# Machine-learning estimates for known or invented materials (not simulated directly)

Task: estimate the ML-r²SCAN+rVV10 result for Cs₄BiSbH₁₂ (I4₁/amd).
Answer: hole mass (along c) 1.35 m_e

Task: estimate the ML-r²SCAN+U result for ZnNi₂Hg₃F₁₂ (C2/c).
Answer: hole mass (along c) 7.5 m_e

Q: What does ML-r²SCAN+rVV10 give for Ga₄SnSb₂Se (I4̄2m)?
A: The hole mass (along c) is 0.38 m_e.

Q: What does ML-r²SCAN give for Na₅Pa₂Cr₃Cu₅Se₆S₆ (P2₁)?
A: The hole mass (along c) is 6.6 m_e.

Q: What does ML-r²SCAN give for Y₅Hf₉Zr₆N₂₅ (Cm)?
A: The hole mass (along c) is 0.94 m_e.

Q: What does ML-r²SCAN+rVV10 give for CsLiNpS₃ (Cmcm)?
A: The hole mass (along c) is 3.2 m_e.

Q: What does ML-r²SCAN+U give for Y2MnO4(PO4) (I-4m2)?
A: The hole mass (along c) is 6.8 m_e.

Q: What does ML-r²SCAN give for RbAgHfS₃ (P2₁/m)?
A: The hole mass (along c) is 1.91 m_e.

Q: What does ML-r²SCAN+U give for Hf₂Co₃Ag₃Sn₄O₁₈ (C2/c)?
A: The hole mass (along c) is 7.5 m_e.

Task: estimate the ML-r²SCAN+rVV10 result for Cs₂NaZnCl₅ (I4/mcm).
Answer: hole mass (along c) 5.6 m_e

Q: What does ML-r²SCAN+rVV10 give for TiGeTe₄ (Cmc2₁)?
A: The hole mass (along c) is 0.52 m_e.

Task: estimate the ML-r²SCAN+U+rVV10 result for Ag₂HgGeCl₆ (P1).
Answer: hole mass (along c) 2.63 m_e